Surrogate-model predictions

Pb(111) coating on LaGaO3(010) by ML-r²SCAN+rVV10 (remark: this method failed a lab check: a work of adhesion's change between two substrates) => work of separation 1.25 J/m²
F-43m BN(111)B on R-3m RbLaS2(0001) by ML-r²SCAN+rVV10 => work of separation 0.27 J/m²
film of P4mm BaTiO3(110) on C2/m Gd3BiO3(100) by ML-r²SCAN+rVV10 => work of separation 1.79 J/m²
film of Pnma PtSi(011) on P6_3/mmc WSe2(0001) by ML-r²SCAN+rVV10 (remark: this method failed a lab check: work of separation) => work of separation 0.57 J/m²
film of P2_13 CoSi(110) on P6_3/mmc Re(10-10) by ML-r²SCAN+rVV10 => work of separation 4.36 J/m²
Sb(0001) coating on MgB2(10−11) by ML-r²SCAN+rVV10 (remark: this method has passed no lab check, and failed one on pairs that react) => work of separation 0.9 J/m²
film of I-42d CuGaTe2(110) on R-3m KYS2(10-14) by ML-r²SCAN+rVV10 => work of separation 0.46 J/m²
film of Fm-3m Co(111) on I4/mmm Ca4As2O(101) by ML-r²SCAN+rVV10 (remark: this method failed a lab check: work of separation) => work of separation 1.68 J/m²
film of Pnma SrNbO3(101) on F-43m LiAlSi(100) by ML-r²SCAN+rVV10 (remark: this method failed a lab check: work of separation) => work of separation 2.22 J/m²
Cmcm TiSi2(010) on R-3 MnTiO3(0001) by ML-r²SCAN+rVV10 (remark: this method failed a lab check: work of separation) => work of separation 1.74 J/m²
film of Cmce BaB2Se6(001) on Pnnm PtO2(010) by ML-r²SCAN+rVV10 => work of separation 0.85 J/m²
film of Pm-3n Nb3Sn(111) on Fd-3m PrPt2(100) by ML-r²SCAN+rVV10 => work of separation 3.61 J/m²
film of Pm-3m VIr3(110) on Fm-3m TiC(100) by ML-r²SCAN+rVV10 => work of separation 3.62 J/m²
film of Pm-3m SmRh(100) on R-3c ScBO3(10-14) by ML-r²SCAN+rVV10 (remark: this method failed a lab check: work of separation) => work of separation 1.42 J/m²
film of Pnma IrSi(101) on F-43m ZnTe(110) by ML-r²SCAN+rVV10 (remark: this method failed a lab check: work of separation) => work of separation 1.05 J/m²
film of I4/mmm BaO2(001) on I-43m Ca4Al6O13(100) by ML-r²SCAN+rVV10 => work of separation 0.99 J/m²
film of I4_1/amd CaCrO4(100) on R-3 CaSnO3(01-12) by ML-r²SCAN+rVV10 => work of separation 0.56 J/m²
film of Ibam Ba2ZnBi2(010) on P4/mmm K2PtCl4(001) by ML-r²SCAN+rVV10 => work of separation 0.35 J/m²
film of Fm-3m BaO(100) on I4/mmm PbF4(001) by ML-r²SCAN+rVV10 => work of separation 1.15 J/m²
Pm-3m Ti3AlN(110) on P4132 Ta3Al2C(110) by ML-r²SCAN+rVV10 => work of separation 4.3 J/m²
film of P6_3/mmc MoSe2(0001) on Pnna BiTaO4(010) by ML-r²SCAN+rVV10 => work of separation 0.27 J/m²
film of Cmcm YGe(001) on Pm-3m SrTl(110) by ML-r²SCAN+rVV10 => work of separation 1.24 J/m²
film of P6_3/mmc Sr(10-11) on Fm-3m KF(100) by ML-r²SCAN+rVV10 (remark: this method failed a lab check: work of separation) => work of separation 0.27 J/m²
film of I4/mcm CuAl2(110) on Fddd RuAl2(001) by ML-r²SCAN+rVV10 (remark: this method failed a lab check: work of separation) => work of separation 3.02 J/m²